Cmcm YGe(001) on I-42m Cu2ZnSiTe4(001)
functional: ML-r2SCAN+rVV10 with HSE06 band edges
remark: this method failed a lab check
n-type SBH: 0.32 eV

ZrN$_2$Br$_2$ [C2/m, monoclinic]
functional: ML-r2SCAN+rVV10
effective mass (holes): 2.45 mₑ